## MgAl5 [Amm2]
ML-r2SCAN results
states at the Fermi level: 0.38 per eV per atom

## Sr2AgSn [P4/mmm]
ML-r2SCAN results
hydrostatic bulk modulus: 33 GPa